Estimated by a model fitted to DFT

formula; case; functional; migration barrier [eV]
fcc Au; Au-vacancy-assisted migration of Au-site Ge; estimated r²SCAN; 0.39